Machine-learning estimates, not calculations

Formula & Theory & Remark & Work of separation [J m-2] \\
\hline
NbPd$_{3}$(001) on a Sr$_{2}$Nb$_{5}$O$_{9}$(001) substrate & surrogate r2SCAN+rVV10 & - & 1.92 \\
Nb$_{3}$B$_{2}$(100) on a ZrPtGe(001) substrate & surrogate r2SCAN+rVV10 & - & 3.89 \\
P63/mmc Tc(10-11) on Pmn21 Cu2HgSiSe4(010) & surrogate r2SCAN+rVV10 & this method failed a lab check: work of separation & 2.19 \\
MgB$_{9}$N(0001) on a rhombohedral MoS$_{2}$(0001) substrate & surrogate r2SCAN+rVV10 & - & 0.72 \\
P213 PdGa(111) on Cmcm TiSi2(010) & surrogate r2SCAN+rVV10 & - & 3.29 \\
Rb$_{2}$P$_{3}$(111) on a Ba$_{2}$ZrO$_{4}$(001) substrate & surrogate r2SCAN+rVV10 & - & 0.38 \\
R-3m PdCoO2(0001) on Fm-3m MnS(100) & surrogate r2SCAN+rVV10 & this method failed a lab check: work of separation & 2.65 \\
Al$_{3}$Sc(111) on MoO$_{2}$(100) & surrogate r2SCAN+rVV10 & this method has passed no lab check, and failed one on pairs that react & 2.12 \\